Estimated by a model fitted to DFT

Formula  Method  Remark  W_sep [J m⁻²]
cubic TaN(100) grown on rhombohedral KPrTe2(10-14)  estimated r2SCAN+rVV10  this method failed a lab check: work of separation  0.9
hexagonal MoC(10-10) grown on TiSi2(010) [Fddd]  estimated r2SCAN+rVV10  -  3.8
cubic NdTe(100) grown on cubic SrF2(110)  estimated r2SCAN+rVV10  this method failed a lab check: work of separation  0.4
cubic NbIr3(100) grown on orthorhombic SrNbO3(100)  estimated r2SCAN+rVV10  -  3.4
rhombohedral PdCoO2(01-12) grown on orthorhombic Cu2ZnSiS4(010)  estimated r2SCAN+rVV10  this method failed a lab check: work of separation  1
cubic NbC(100) grown on orthorhombic BaPd(010)  estimated r2SCAN+rVV10  -  1.1
P42/mnm Ti2N(110) on R-3m Bi(01-12)  estimated r2SCAN+rVV10  -  2.9
P-3m1 MgBr2(0001) on F-43m BeS(110)  estimated r2SCAN+rVV10  -  0.2